Machine-learned estimates follow: all values approximate what the named method would give, and none is a calculation or measurement. Some random noise has been added.

The entry for Ru(0001)/TiSi2(010) (C54 structure) with 4.9 atoms/nm² of C between film and substrate (remark: this method has passed no lab check, and failed one on pairs that react) records the ML-r2SCAN+rVV10 relaxed adhesion energy (work per area to split the interface, minimized over which surface keeps the impurity) as 4.1 J/m2.
The ML-r2SCAN+rVV10 data give the work of separation after relaxation for Cr(110) in contact with Fe2P-type Pd2Si(10-11) across an interface containing Cr at 0.57 monolayer coverage (remark: this method has passed no lab check, and failed one on pairs that react) as about 3.9 J/m².
The short answer is that the ML-r2SCAN+rVV10 relaxed interfacial work of separation for the Sn(100)/TiSi2(001) (C54 structure) interface with 6.0e14 atoms/cm² of H (remark: this method has passed no lab check, and failed one on pairs that react) is 1.23 J/m².
[ML-r2SCAN+rVV10] The relaxed adhesion energy (work per area to split the interface, minimized over which surface keeps the impurity) for the Sb(0001)/B-ended aluminium diboride-type ScB2(11-21) interface with an amount of Mn equivalent to 2.00 ML (remark: this method has passed no lab check, and failed one on pairs that react) is 2.3 J/m2.
If ML-r2SCAN+rVV10 is used for Ag(001) deposited over 10.3 Cl atoms per square nanometre on Al-ended 211 MAX-type Ti2AlC(0001) (remark: this method has passed no lab check, and failed one on pairs that react), the resulting work of separation (relaxed separated slabs minus the joined interface, per unit area, with the impurity on its preferred side) is 0.7 J/m².
What does ML-r2SCAN give for the interfacial work of separation (both surfaces relaxed, impurity retained by the one that binds it more strongly) of the Ga(010)-on-WSi2(101) (molybdenum disilicide structure) interface carrying 8.6e14 atoms/cm² of Cl (remark: not checked against measurements)? 0.13 J/m2.
Here the relaxed work of adhesion for the Cu(001)/YOF(0001) (rhombohedral oxyfluoride structure) boundary decorated with 10.7 atoms of Cr per square nanometre (remark: not checked against measurements) is given by ML-r2SCAN as about 0.9 J/m².
